# Output of a DFT surrogate for known or invented materials (not calculations)

zinc germanium nitride (Pna2$_1$), V$_{Ge}$[0], Ge-rich by ML-r2SCAN meta-GGA → defect formation enthalpy ΔH$_f$ 7.5 eV
Ga$_4$TiO$_8$ (C2/m), V$_{O}$[0], O-rich by ML-HSE06 hybrid DFT → defect formation enthalpy ΔH$_f$ 4.3 eV
La$_2$Pt$_5$Si (Imm2), V$_{Si}$[0], Si-rich by ML-r2SCAN meta-GGA → defect formation enthalpy ΔH$_f$ 2.5 eV
CdIn2SiP4 (I-42m), neutral Si vacancy, Si-rich by ML-r²SCAN+rVV10 → defect formation enthalpy ΔH$_f$ 3.3 eV
Yb$_2$Pd$_2$In (P4/mbm), V$_{In}$[0], In-rich by ML-r2SCAN meta-GGA → defect formation enthalpy ΔH$_f$ 2.1 eV
Pt$_7$Au$_2$ (P-31m), V$_{Pt}$[0], Pt-rich by ML-r2SCAN meta-GGA → defect formation enthalpy ΔH$_f$ 0.4 eV
Ag$_2$AuIn$_3$O$_6$ (C2/m), V$_{O}$[0], O-rich by ML-r2SCAN meta-GGA → defect formation enthalpy ΔH$_f$ 3.3 eV
Pb$_6$S$_5$ (C2/m), V$_{Pb}$[0], Pb-rich by ML-r²SCAN+rVV10 → defect formation enthalpy ΔH$_f$ 0.2 eV
Cd$_2$ZnTe$_3$ (Cc), V$_{Te}$[0], Te-rich by ML-r2SCAN meta-GGA → defect formation enthalpy ΔH$_f$ 2.8 eV
K$_9$In$_6$I$_{10}$Cl$_5$ (R3c), V$_{I}$[0], I-rich by ML-r²SCAN+rVV10 → defect formation enthalpy ΔH$_f$ 2.9 eV
Bi6WO12 (R-3), neutral O vacancy, O-rich by ML-r2SCAN meta-GGA → defect formation enthalpy ΔH$_f$ 3.4 eV
Al$_2$SiSe (I-42d), V$_{Al}$[0], Al-rich by ML-r²SCAN+rVV10 → defect formation enthalpy ΔH$_f$ 2.5 eV
YbGdS$_2$ (R-3m), V$_{S}$[0], S-rich by ML-r2SCAN meta-GGA → defect formation enthalpy ΔH$_f$ 5.3 eV
Cr2RuN (R3m), neutral N vacancy, N-rich by ML-r2SCAN meta-GGA → defect formation enthalpy ΔH$_f$ 2.2 eV
NiGa$_4$O$_7$ (C2/c), V$_{Ni}$[0], Ni-rich by ML-r2SCAN meta-GGA → defect formation enthalpy ΔH$_f$ 5.2 eV
K$_2$Mg$_3$O$_4$ (C2/c), V$_{K}$[0], K-rich by ML-r2SCAN meta-GGA → defect formation enthalpy ΔH$_f$ 3.6 eV